Zn4Cu3Si16Ag in Cm, monoclinic; ML-DFT (r2SCAN); formation energy from the elements: 0.05 eV/atom
Sc2Hf3 in Cmcm; ML-DFT (r2SCAN); resistivity ρ at 300 K: 90 micro-ohm cm